formula, space group, case, theory, remark, result
SnSiO3, R-3, -, ML-r2SCAN+rVV10, -, me* 1.00 mₑ
Zr₁₅Sn₄OsO₄₀, P1̄, (011) slab, ML-r2SCAN meta-GGA, -, surface energy γ 1.31 J/m^2
Hg6SiS8, I4/m, -, ML-r2SCAN+rVV10, -, B0 42.9 GPa
YScF₆, Fm3̄m, -, ML-r2SCAN meta-GGA, -, effective mass of holes 4.6 mₑ
a-Sc₀.₈Si₀.₂Te₁.₆ on a 4H-SiC substrate, -, -, ML-r2SCAN with hybrid band edges, a learned potential made the glass; this method failed a lab check, "conduction band offset (CBO, Sc₀.₈Si₀.₂Te₁.₆ relative to 4H-SiC) 0.42 eV"
amorphous As6Si8S55Te31, -, -, ML-HSE06 hybrid DFT, a learned potential made the glass, predicted band gap Eg excluding band-tail states 1.88 eV
HfZrSnO₆, P1̄, interstitial hydrogen (Hᵢ), ML-r2SCAN with HSE06 band edges, further charges may be stable, charge-state transition level (0/+) referenced to the VBM 4.28 eV
Ag4CdGe2S7, Cc, interstitial H, "an ML model of the study of a defect (r2SCAN, against HSE06's band edges)", further charges may be stable, "formation energy of the defect with the Fermi level at mid-gap, under growth conditions that favour it 0.99 eV"
InCo₃S₄, Pnma, (001) slab, ML-r2SCAN+rVV10, -, surface energy γ 0.60 J/m^2
Y2RhIn, P4/mmm, (001) surface, ML-RPBE, -, RPBE ΔE_ads(*H) -0.53 eV
Lu3InN2, P63/mmc, (10-12) surface, ML-rev-vdW-DF2, -, surface energy γ 1.57 J/m^2
Sr₂NbO₃N, Cmcm, "(021) slab, from the bulk band edges", ML-r2SCAN meta-GGA, -, ionization energy 3.75 eV
amorphous Y68Fe17Ta15 oxide, -, -, ML-r2SCAN+rVV10, a learned potential made the glass, ρ 5.81 g/cc
YBiV₂O₈, P1̄, (001) slab, ML-r2SCAN meta-GGA, -, ΔE_ads(NH₃) at the r²SCAN level -1.07 eV
ZnO(101̄0) with a Cd overlayer, -, -, ML-r2SCAN with HSE06 band edges, this method failed a lab check, n-type SBH 0.08 eV
TiN(001) on Ta₃N₅(011) (pseudobrookite structure), -, -, ML-r2SCAN+rVV10 with HSE06 band edges, -, n-type SBH -0.01 eV